Estimates, from a fitted model

# ML-estimated formation enthalpy [eV/atom]; ML-estimated shear modulus G [GPa]; ML-estimated bulk modulus B [GPa]
CdGe2Se5 | -0.42 15.3 31
platinum difluoride | -1.22 24.1 110
KCuSi2F11 | -3.07 16.0 24
GdHg2I7 | -0.80 6.4 13
Mo1.4Pt1.6 | -0.31 146 290
GaOF | -2.61 69 130
TbOF | -4.21 70 140
CI0.3Br0.7N | 0.50 5.3 9